# Predictions of a model fitted to DFT for materials that may not exist (not simulated directly)

Q: What does ML-DD-RSH-CAM give for Re(Mo) in MoHf7O16 (P1, triclinic) (remark: further charges may be stable)?
A: The transition level above valence band (+1/0) is 2.29 eV.

Task: estimate the ML-DFT (r2SCAN) result for Zr5GeOs3O (Fdd2, orthorhombic).
Answer: shear modulus 80 GPa

Task: estimate the ML-r2SCAN+rVV10 with HSE06 band edges result for Pt(001) on top of YOF(0001).
Answer: electron barrier 4.26 eV

Q: What does ML-hybrid DFT (HSE06) give for Ga2La4O9 (P21/c, monoclinic)?
A: The electronic permittivity is 3.58.

Q: What does ML-DFT (PBEsol) give for ZrNi2Ge (P21/c, monoclinic)?
A: The bulk modulus is 176 GPa.

Q: What does ML-DFT (r2SCAN) give for Rh2Na2GeS6 (C2/m, monoclinic)?
A: The shear modulus is 31.4 GPa.

Q: What does ML-DFT (PBEsol) give for Sc4Cr3CuSi6 (P4mm)?
A: The shear modulus is 85 GPa.

Task: estimate the ML-hybrid DFT (HSE06) result for In6Ga6O23As2 (P321, trigonal).
Answer: estimated band gap 3.08 eV